Machine-learning estimates, not calculations

1. 4H-SiC (space group P63mc), Ge on Si's site next to interstitial H: estimated HSE binding energy (positive if they attract) (Ge_Si(0) + H_i(+1) → Ge_Si–H_i(+1)) 0.14 eV
2. zincite (zinc oxide), defect pair of substitutional Cu on the Zn site and substitutional Zr on the Zn site: surrogate HSE binding energy (positive if they attract) (Fermi level at the valence band's top) -0.05 eV
3. diamond-cubic germanium, defect pair of substitutional Br and Li at an interstitial site: ML-predicted HSE (remark: shallow levels aren't counted) transition level above valence band (+2/+1) 0.33 eV
4. monoclinic zirconia (space group P2₁/c), defect pair of substitutional Sr on the Zr site and a Zr vacancy: ML-estimated HSE binding energy (positive if they attract) (between neutral defects) 1.67 eV
5. zincblende gallium arsenide, Si interstitial migration, +1 charge state: surrogate r²SCAN migration barrier 0.85 eV
6. monoclinic hafnium oxide, defect pair of substitutional C on the Hf site and Fe at an interstitial site: ML-predicted HSE (remark: shallow levels aren't counted) transition level above valence band (-3/-4) 5.07 eV
7. rutile tin dioxide, C interstitial migration, +2 charge state: ML-predicted r²SCAN migration barrier 1.36 eV
8. C-type scandium oxide, defect pair of substitutional Nb on the Sc site and Ni at an interstitial site: ML-predicted HSE (remark: shallow levels aren't counted) transition level above valence band (-1/-2) 5.42 eV